Machine-learning estimates, not calculations

Cmcm Pd3S(110) deposited on R-3 ZnSnF6(01-12) by ML-estimated r²SCAN+rVV10 (remark: this method failed a lab check: work of separation) -> separation work 0.5 J/m²
I-42d CuAlSe2(110) deposited on P63/mmc InGaO3(11-20) by ML-estimated r²SCAN+rVV10 -> separation work 1.4 J/m²
C2/m Ga2O3(100) on F-43m NbFeSb(100) by ML-estimated r²SCAN+rVV10 -> separation work 1.1 J/m²
La(111) on HfGeO4(001) (scheelite structure) by ML-estimated r²SCAN+rVV10 (remark: this method failed a lab check: a work of adhesion's change between two substrates) -> ideal work of separation (W_sep) 3 J/m²
Pm-3m ZrRu(100) deposited on I-42m Ag2BaGeS4(001) by ML-estimated r²SCAN+rVV10 (remark: this method failed a lab check: work of separation) -> separation work 2.5 J/m²
I4/mcm CoSn2(101) deposited on R-3m As(0001) by ML-estimated r²SCAN+rVV10 -> separation work 0.7 J/m²
C2/c YNbO4(22-1) deposited on P-6m2 GaSe(0001) by ML-estimated r²SCAN+rVV10 -> separation work 0.3 J/m²
C2/m Ti8Se3(001) deposited on I41/amd MoB(001) by ML-estimated r²SCAN+rVV10 -> separation work 3.6 J/m²